Estimates for ideal, clean interfaces

## Be(0001) deposited on ζ-Fe2N-type W₂C(101)
surrogate r2SCAN+rVV10 results
remark: this method has passed no lab check, and failed one on pairs that react
ideal work of separation (W_sep): 3.6 J/m²

## R-3c Cr2O3(10-11) on Fm-3m YN(100)
surrogate r2SCAN+rVV10 results
separation work: 1.99 J/m²

## trigonal Ge₂Sb₂Te₅(0001) on top of monoclinic Ba₂Bi₂O₅(101̄)
surrogate r2SCAN+rVV10 results
separation work: 0.3 J/m²

## Im-3m Mo(100) on Fm-3m CaSe(100)
surrogate r2SCAN+rVV10 results
remark: this method failed a lab check: work of separation
separation work: 1.33 J/m²

## orthorhombic ZrSi₂(001) on top of orthorhombic AlGaN₂(100) [wurtzite (11-20)]
surrogate r2SCAN+rVV10 results
remark: this method failed a lab check: work of separation
separation work: 2.24 J/m²

## P42/mnm RuO2(100) on Fm-3m Yb(111)
surrogate r2SCAN+rVV10 results
separation work: 4.13 J/m²

## cubic Ni₃Ge(110) on top of hexagonal ZnO(101̄0)
surrogate r2SCAN+rVV10 results
remark: this method failed a lab check: work of separation
separation work: 2.18 J/m²

## Tl(0001) deposited on TiSi₂(010) (C49 type)
surrogate r2SCAN+rVV10 results
remark: this method has passed no lab check, and failed one on pairs that react
ideal work of separation (W_sep): 1.32 J/m²